Within ML-r²SCAN, the (100) surface of W2V2OsH2 (Pbam) is found to have a γ_surf of 2.69 J m-2.